Estimated by a model fitted to DFT

We ran ML-predicted r2SCAN on the Ca interstitial in charge state +2 in zinc-blende BAs and found that its migration enthalpy is 1.93 eV.

When Br_int carrying total charge -1 in α-quartz SiO2 is calculated with estimated r2SCAN, the energy barrier for diffusion (excluding formation) is 0.27 eV.

We ran ML-HSE06 hybrid DFT on vanadium migration by the interstitial mechanism in HfSiO4 (space group I41/amd) (zircon-type, charge +5) and found that its migration barrier is 1.16 eV.

When La migration by the interstitial mechanism in WS2 (space group P63/mmc) (bulk 2H, charge +3) is calculated with ML-HSE06, the diffusion barrier is 1.45 eV.